Machine-learning estimates, not calculations

ML-r2SCAN+rVV10 gives lead (100) [Fm$\bar{3}$m] on top of vanadium dihydride (111) [Fm$\bar{3}$m] an ideal work of separation of 1 J m-2. ML-r2SCAN+rVV10 predicts that Fm-3m VN(100) on Pnnm CuSe2(101) has an ideal work of separation of 1.2 J m-2. ML-r2SCAN+rVV10 predicts that Ni(001) on Ti-ended Ti2AlN(0001) (211 MAX structure) (remark: this method has passed no lab check, and failed one on pairs that react) has an ideal work of separation of 5.9 J m-2. ML-r2SCAN+rVV10 predicts that iron platinum (001) [P4/mmm] on top of niobium arsenide (101) [I4$_1$md] has an ideal work of separation of 3.9 J m-2. ML-r2SCAN+rVV10 predicts that strontium manganite (100) [Pm$\bar{3}$m] on top of thulium oxyiodide (001) [P4/nmm] has an ideal work of separation of 0.5 J m-2. ML-r2SCAN+rVV10 gives P63mc AlN(0001)A on R-3m AgScO2(0001) an ideal work of separation of 2.4 J m-2. ML-r2SCAN+rVV10 predicts that aluminum phosphide (110) [F$\bar{4}$3m] on top of tin monoxide (001) [P4/nmm] has an ideal work of separation of 0.5 J m-2. ML-r2SCAN+rVV10 gives niobium arsenide (001) [I4$_1$md] on top of SrMg$_2$Sb$_2$ (0001) [P$\bar{3}$m1] (remark: this method failed a lab check: work of separation) an ideal work of separation of 2 J m-2. ML-r2SCAN+rVV10 predicts that Pt$_3$Sn (111) on a dinickel boride (112) (CuAl2 type) substrate (remark: this method has passed no lab check, and failed one on pairs that react) has an ideal work of separation of 3.5 J m-2. ML-r2SCAN+rVV10 gives copper (100) [Fm$\bar{3}$m] on top of strontium peroxide (001) [I4/mmm] (remark: this method failed a lab check: work of separation) an ideal work of separation of 2.8 J m-2. ML-r2SCAN+rVV10 predicts that cerium (001) on a tungsten monoboride (112) (α-MoB type) substrate (remark: this method has passed no lab check, and failed one on pairs that react) has an ideal work of separation of 3.6 J m-2. ML-r2SCAN+rVV10 gives lanthanum rhodate (110) [Pnma] on top of Sr$_2$Sn (100) [Pnma] an ideal work of separation of 2.4 J m-2. ML-r2SCAN+rVV10 predicts that calcium bromide (010) [Pnnm] on top of hafnium oxide (11$\bar{1}$) [P2$_1$/c] has an ideal work of separation of 0.7 J m-2. ML-r2SCAN+rVV10 predicts that ZrMo$_2$ (110) [Fd$\bar{3}$m] on top of bismuth vanadate (010) [C2/c] (remark: this method failed a lab check: work of separation) has an ideal work of separation of 2.7 J m-2. ML-r2SCAN+rVV10 gives NiMnSb (100) [F$\bar{4}$3m] on top of zinc selenide (110) [F$\bar{4}$3m] (remark: this method failed a lab check: work of separation) an ideal work of separation of 1.3 J m-2. ML-r2SCAN+rVV10 predicts that I4/mmm TiAl3(001) on Fm-3m Rh(111) has an ideal work of separation of 5.2 J m-2.